## hexagonal ThHf3(20-21) slab (space group P6_3/mmc, No. 194)
ML-r²SCAN results
work function: 3.58 eV

## Cd(0001) on ZrO2(001) (baddeleyite structure)
ML-r2SCAN+rVV10 results
remark: this method failed a lab check
work of separation: 0.56 J/m²